Properties predicted by machine learning for materials that may not exist:

When a XeF3(010) [P2_1/c]/CuScO2(10-10) [P6_3/mmc] heterostructure is calculated with ML-r²SCAN+rVV10 with HSE06 band edges, the CBO (XeF3 relative to CuScO2) is -1.63 eV. When a Rb2Se(110) [Fm-3m]/Cu2O(110) [Pn-3m] heterostructure is calculated with ML-r²SCAN+rVV10 with HSE06 band edges, the CBO (Rb2Se relative to Cu2O) is 0.18 eV. When an Al2O3(100) [C2/m]/SiSe2(010) [Ibam] heterostructure is calculated with ML-r²SCAN+rVV10 with HSE06 band edges, the CBO (Al2O3 relative to SiSe2) is 2.48 eV. We ran ML-r²SCAN+rVV10 with HSE06 band edges on I-42m Cu2ZnGeSe4(001) on P63mc ZnO(10-10) and found that its CBO (Cu2ZnGeSe4 relative to ZnO) is -0.31 eV. We ran ML-r²SCAN+rVV10 with HSE06 band edges on a NdAlO3(01-12) [R-3c]/Sr3Sn2O7(100) [Cmcm] heterostructure, fit 2 (remark: 4f levels left out) and found that its CBO (NdAlO3 relative to Sr3Sn2O7) is 2.12 eV. We ran ML-r²SCAN+rVV10 with HSE06 band edges on an AlSb(110) [F-43m]/Na2O(110) [Fm-3m] heterostructure and found that its CBO (AlSb relative to Na2O) is 0.91 eV. When a Na2S(110) [Fm-3m]/WSe2(0001) [P6_3/mmc] heterostructure is calculated with ML-r²SCAN+rVV10 with HSE06 band edges, the CBO (Na2S relative to WSe2) is 1.59 eV. When a ScN(100) [Fm-3m]/BiO2(100) [C2/c] heterostructure is calculated with ML-r²SCAN+rVV10 with HSE06 band edges, the CBO (ScN relative to BiO2) is 0.38 eV. We ran ML-r²SCAN+rVV10 with HSE06 band edges on a RbLaS2(10-11) [R-3m]/Cu3NbSe4(110) [P-43m] heterostructure, fit 2 and found that its CBO (RbLaS2 relative to Cu3NbSe4) is 0.49 eV. When an Al2O3(01-12) [R-3c]/LiNbO2(0001) [P6_3/mmc] heterostructure is calculated with ML-r²SCAN+rVV10 with HSE06 band edges, the CBO (Al2O3 relative to LiNbO2) is 1.37 eV. We ran ML-r²SCAN+rVV10 with HSE06 band edges on an AgAlTe2(101) [I-42d]/Si(100) [Fd-3m] heterostructure and found that its CBO (AgAlTe2 relative to Si) is 0.50 eV. When an AuI(001) [P4_2/ncm]/Ge(100) [Fd-3m] heterostructure, fit 2 is calculated with ML-r²SCAN+rVV10 with HSE06 band edges, the CBO (AuI relative to Ge) is 0.46 eV. We ran ML-r²SCAN+rVV10 with HSE06 band edges on an AlN(10-10) [P6_3mc]/Mg2SiO4(100) [Pnma] heterostructure and found that its CBO (AlN relative to Mg2SiO4) is 0.50 eV. When Pnma LaLuO3(100) on Fm-3m PbSe(100) is calculated with ML-r²SCAN+rVV10 with HSE06 band edges, the CBO (LaLuO3 relative to PbSe) is 3.63 eV. When Fd-3m Si(110) on R-3m LaSb5O12(10-14) is calculated with ML-r²SCAN+rVV10 with HSE06 band edges, the CBO (Si relative to LaSb5O12) is -0.64 eV. When a HgF2(110) [Fm-3m]/HfS3(001) [P2_1/m] heterostructure is calculated with ML-r²SCAN+rVV10 with HSE06 band edges, the CBO (HgF2 relative to HfS3) is -0.41 eV. We ran ML-r²SCAN+rVV10 with HSE06 band edges on Pnnm FeSe2(010) on R3m BaTiO3(11-20) and found that its CBO (FeSe2 relative to BaTiO3) is 0.78 eV. When Pnma Sb2Se3(100) on Aem2 Bi2TeO5(100) is calculated with ML-r²SCAN+rVV10 with HSE06 band edges, the CBO (Sb2Se3 relative to Bi2TeO5) is -0.83 eV. We ran ML-r²SCAN+rVV10 with HSE06 band edges on a PbSe(111) [Fm-3m]/CaF2(111) [Fm-3m] heterostructure and found that its CBO (PbSe relative to CaF2) is -3.49 eV. When a TbNiSb(110) [F-43m]/GaN(11-20) [P6_3mc] heterostructure is calculated with ML-r²SCAN+rVV10 with HSE06 band edges (remark: 4f levels left out), the CBO (TbNiSb relative to GaN) is -0.81 eV. When Pbcm CaNb2O4(100) on C2/c ZnSiO3(100) is calculated with ML-r²SCAN+rVV10 with HSE06 band edges, the CBO (CaNb2O4 relative to ZnSiO3) is 0.67 eV. We ran ML-r²SCAN+rVV10 with HSE06 band edges on a Ba2CaWO6(001) [I4/m]/Ag2O(100) [Pn-3m] heterostructure and found that its CBO (Ba2CaWO6 relative to Ag2O) is 1.93 eV. When a MgF2(100) [P4_2/mnm]/LaAlO3(110) [Pm-3m] heterostructure is calculated with ML-r²SCAN+rVV10 with HSE06 band edges, the CBO (MgF2 relative to LaAlO3) is 1.61 eV. We ran ML-r²SCAN+rVV10 with HSE06 band edges on an Ag2SO4(011) [Fddd]/ZrO2(100) [P4_2/nmc] heterostructure and found that its CBO (Ag2SO4 relative to ZrO2) is -1.84 eV.